Estimates, from a fitted model

Columns: ML-estimated Poissons ratio; ML-estimated mean atomic volume [Å³/atom]
Ba14C4Mg2N7 is 0.32 27
SeF₆ is 0.28 14.8
InGaLa₃ is 0.28 32
orthorhombic Mo₃B₂ [Pnma, #62] is 0.25 11.3
ZnNi₂Ca₇ is 0.29 30
K₂P₃H₂₇N₈ is 0.27 10.6
LaPS4 is 0.30 24
tetragonal PbIrS₄ [I4₁/a, #88] is 0.29 21
Ag2Ga0.07Si0.93Se3 is 0.36 24
Ti₀.₇₅Si₀.₂₅N₀.₉₃ is 0.24 9.8
Al₀.₇₅₂Sb₀.₀₄₈Co₆.₃₂Ta₀.₈₈ is 0.31 11.9
Zr₃Gd₂Si₂O₁₃ is 0.31 12.3
Li₄GeH₁₀N₄ is 0.22 8.7
NdErGd is 0.26 32
CH₁₆Se₃N₇ is 0.31 10.4
SnYb₂Cl₂ is 0.25 27
Ge₂O₁₉V₆ is 0.24 13.7